# Estimates from a network trained on simulations for materials that may not exist (not simulated directly)

When Ca2GeBr6 (P-31m) is calculated with ML-HSE06 hybrid DFT, the estimated energy gap is 4.3 eV.

We ran ML-HSE06 hybrid DFT on RbSbClF3 (Pbca) and found that its estimated energy gap is 5.6 eV.

We ran ML-r2SCAN meta-GGA on the (110) YSF surface (Cmcm) and found that its surface energy γ is 0.6 J/m2.

We ran ML-GGA-PBEsol on Ga2CuSrSi (Imm2) and found that its modulus of rigidity (G) is 46 GPa.

When tetragonal MgGeP2(001)/orthorhombic Sn2S3(001) is calculated with ML-r2SCAN+rVV10 with HSE06 band edges, the valence band offset of MgGeP2 with respect to Sn2S3 is -0.2 eV.

When Co8ZrMg3 (P3m1) is calculated with ML-r2SCAN meta-GGA, the unscreened plasma frequency is 3.8 eV.

We ran ML-r2SCAN meta-GGA on Mo2W4SrN9 (Immm) and found that its bulk modulus B is 216 GPa.

We ran ML-r2SCAN meta-GGA on Au alloyed with Pt (T = 900 K) and found that its free energy of grain boundary segregation is -0.1 eV.

We ran ML-r2SCAN+rVV10 on monolayer α-In2Se3 (tetrahedral In down) on Cu(111) and found that its work of separation without relaxation is 0.7 J/m2.

We ran ML-r2SCAN+rVV10 on PtNa2Te2 (Cmc21) and found that its CBM effective mass is 0.5 m0.

We ran ML-r2SCAN+rVV10 on the (100) Pd6HoAgO8 surface (Pm-3) and found that its WF is 4.6 eV.

When the (115) Ga4Pd15Sc surface (P4/mmm) is calculated with an ML model of the study of adsorption in HSE06 (starting from r2SCAN's structures), the ΔE_ads(HCOO) at the HSE06 level is -1.8 eV.

When Y2PtSe5 (C2/m) is calculated with ML-r2SCAN+rVV10, the formation enthalpy is -1.5 eV/atom.

When the Ni3B/diamond(111) contact is calculated with ML-r2SCAN with HSE06 band edges (remark: this method failed a lab check), the Schottky barrier height for electrons is 4.4 eV.

When the (001) SnNi3 surface (Pmmn) is calculated with ML-RPBE, the RPBE ΔE_ads(*N) is 0.3 eV.

We ran ML-r2SCAN+rVV10 with HSE06 band edges on cubic BAs(110) with a hexagonal VB2(10-11) overlayer (remark: this method failed a lab check) and found that its Schottky barrier height for electrons is 1.2 eV.

When the (010) Al4LaN5 surface (Cmc21) is calculated with ML-r2SCAN meta-GGA, the ionization energy is 3.9 eV.

We ran an ML model of a dielectric-dependent hybrid + SOC on the interface of PbSnO3 with LaScO3, pseudomorphic on Na0.5Ag0.5NbO3(001) (remark: this method failed a lab check) and found that its conduction band offset of LaScO3 with respect to PbSnO3 is 2.6 eV.

When C12H4N2S2 (P-1) is calculated with ML-r2SCAN+rVV10, the CBM effective mass is 2.5 m0.

When TiAuS2 (P63/mmc) is calculated with ML-r2SCAN+rVV10, the bulk modulus B is 94 GPa.

When cubic Li3NbO4(110)/cubic BeS(110) is calculated with ML-r2SCAN+rVV10 with HSE06 band edges, the valence band offset of Li3NbO4 with respect to BeS is -1.7 eV.

When N_S in SnBeAg2S4 (I-4) is calculated with ML-DD-RSH-CAM (remark: further charges may be stable), the acceptor ionization energy (0/-1) is 1.0 eV.

We ran ML-r2SCAN meta-GGA on InNb on amorphous ZrO2 (remark: a learned potential made the glass) and found that its ideal work of separation with unrelaxed surfaces is 0.7 J/m2.

We ran ML-r2SCAN meta-GGA on amorphous Si65Ca19Zr16 oxynitride with 58% N (remark: a learned potential made the glass) and found that its dielectric constant κ (static) is 12.